yeah MoNiO6Zn2 has an ML-estimated highest zone-center phonon frequency of 23.8 THz
yeah Ba2Cu2O2S2Zn has an ML-estimated band gap energy of 2.2 electronvolts
yeah F2MnTa3 has an ML-estimated electrical resistivity of 200 μΩ cm
yeah C2N2NiO2 has an ML-estimated band gap energy of 3.3 electronvolts
yeah Pd7Rb6S10 has an ML-estimated total thermal conductivity of 2.0 W/(m K)
yeah Cu2Na2O7Si2 has an ML-estimated volume per atom of 12.03 Å³
yeah PbZr0.32Ti0.68O3 has an ML-estimated static relative permittivity of 160
yeah Ag2C4N4Zn has an ML-estimated incompressibility of 21.8 GPa